NaSrAsO4 [Pnma] was studied in ML-DFT-r2SCAN (remark: without LO-TO splitting), where its highest optical phonon frequency at Γ equals 868 1/cm.

the NiSb₂/GaAs(110) interface was studied in ML-DFT-r2SCAN, where its interfacial energy equals 0.85 J/m^2.

Within ML-DFT-r2SCAN, the (100) Gd₃TiO₅N surface [Cmc2₁, orthorhombic] is found to have an ionisation energy of 4.45 eV.

amorphous 64.4SiO₂-24.4ZrO₂-11.1B₂O₃ (mol%) was studied in ML-r2SCAN with HSE06's shift (remark: a learned potential made the glass; this method failed a lab check), where its predicted optical band gap E_g from the Tauc plot equals 5.96 eV.

the Sb/InGaP₂(001) interface was studied in ML-DFT-r2SCAN, where its interfacial energy equals 0.52 J/m^2.

Within ML-DFT-r2SCAN, La₄Zn₁₄IrW [I4̄2m, tetragonal] is found to have an elastic shear modulus of 28.9 GPa.

Li on Mg's site in Cu2MgSiSe4 [Pmn21] was studied in ML-DFT-HSE06 (remark: further charges may be stable), where its (0/−) thermodynamic transition level above the valence band edge equals 0.08 eV.

Within ML-DFT (LDA), Sr₅Mg₃₄Sc₂Al₂Pd₄ [R3m, rhombohedral] is found to have a predicted VBM–CBM gap of 0.00 eV.

Within ML-r2SCAN+rVV10, bilayer TaOsSe4 (remark: this method failed a lab check) is found to have a W_sep of 0.356 J/m^2.

amorphous SiO2/HfO2 with an oxide layer of 50% Sr and 50% Th was studied in ML-DFT-r2SCAN (remark: a learned potential made the glass; this method failed a lab check; the HfO2 is largely crystalline), where its threshold voltage shift ΔV_th equals -0.797 V.

Within ML-HSE06 with spin–orbit coupling, the interface of In₀.₁₈₇₅Al₀.₈₁₂₅As₀.₃₁₂₅P₀.₅Sb₀.₁₈₇₅ with Zn₀.₁₈₇₅Mg₀.₈₁₂₅Se, pseudomorphic on InP(001) (remark: this method failed a lab check) is found to have a valence band discontinuity ΔE_v (positive if higher in In₀.₁₈₇₅Al₀.₈₁₂₅As₀.₃₁₂₅P₀.₅Sb₀.₁₈₇₅) of 1.52 eV.

NaInGa₂Cl₈ [P3̄, trigonal] was studied in ML-DFT-HSE06, where its predicted VBM–CBM gap equals 4.86 eV.

BaMg3TaIn6Sn4Ru4 [Pm] was studied in ML-DFT-r2SCAN, where its predicted VBM–CBM gap equals 0.00 eV.

CeSb₂S₅ [C2/m, monoclinic] was studied in ML-r2SCAN+rVV10, where its E_form equals -0.95 eV per atom.

Within ML-DFT-r2SCAN, AcGaF₆ [R3̄m, rhombohedral] (at 300 K) is found to have a lattice thermal conductivity κ_pure of isotopically pure material of 2.61 W/m·K.

The Mg–Mn exchange defect in Mg₁₄CoMnO₁₆ [P4/mmm, tetragonal] (charge: 0) was studied in ML-r2SCAN+U, where its close anti-site pair energy equals -0.22 eV.

ordered Na₀.₃₇₅Li₂.₆₂₅InF₆ [Cm, monoclinic] was studied in ML-DFT-r2SCAN, where its ε_∞ equals 2.08.

Within ML-r2SCAN+rVV10 with HSE06 band edges, Ir(001) in contact with KBr(001) is found to have an n-SBH of 2.58 eV.

Si2Sn3TeO12 [R-3] was studied in ML-DFT-r2SCAN, where its static dielectric constant ε_0 equals 15.0.

YGaI in bilayer form was studied in ML-r2SCAN+rVV10 (remark: this method failed a lab check), where its W_sep equals 0.236 J/m^2.

Ag migration by the vacancy mechanism in HfTiAg2In [Amm2] (path: the easiest) was studied in ML-r2SCAN on a learned potential's paths, where its migration energy equals 0.57 eV.

Within ML-r2SCAN+rVV10 with HSE06 band edges, R-3 ZnSnF6(01-12) on R-3c Al2O3(0001), fit 2 is found to have a valence band discontinuity ΔE_v (positive if higher in ZnSnF₆) of -3.62 eV.

KRb₂AuO₂ [P1̄, triclinic] was studied in ML-DFT-r2SCAN, where its static dielectric constant ε_0 equals 8.1.

Tm₆NpO₁₂ [R3̄, rhombohedral] was studied in ML-r2SCAN and HSE06, where its static dielectric constant ε_0 equals 15.2.

the interface of NaNbO₃ with PbTiO₃, pseudomorphic on AgTaO₃(001) was studied in an ML model of a dielectric-dependent hybrid with spin–orbit coupling (remark: this method failed a lab check), where its valence band discontinuity ΔE_v (positive if higher in NaNbO₃) equals -1.19 eV.

YAu₈Sc₇Se₁₆ [R3̄m, rhombohedral] was studied in ML-r2SCANh, where its ε_∞ equals 7.35.

CaLaSb₄ [Cmmm, orthorhombic] was studied in ML-DFT-r2SCAN, where its ħω_p (r²SCAN) equals 5.11 eV.

Fr2CsCu2Ni4F18 [R-3m] was studied in ML-r2SCAN+rVV10, where its elastic shear modulus equals 34.7 GPa.

The neutral V_{Cu} defect in CuMg₂NiS₄ [I4̄2m, tetragonal] (Cu-rich) was studied in ML-DFT-r2SCAN, where its formation enthalpy equals 1.80 eV.

Within ML-r2SCAN+rVV10, Pnma Cr3C(010) on Fm-3m K2SnCl6(100) (remark: this method failed a lab check) is found to have an ideal work of separation of 1.29 J/m^2.

amorphous Si₀.₅₂Ta₀.₃₉Y₀.₀₉O₁.₁₈₉N₀.₆₄ was studied in ML-DFT-r2SCAN (remark: a learned potential made the glass), where its predicted band gap including tail states equals 2.57 eV.

Within ML-r2SCAN with HSE06's shift, amorphous 57In₂O₃-29Ga₂O₃-14Ta₂O₅ (mol%) (remark: a learned potential made the glass; this method failed a lab check) is found to have a predicted optical band gap E_g from the Tauc plot of 3.03 eV.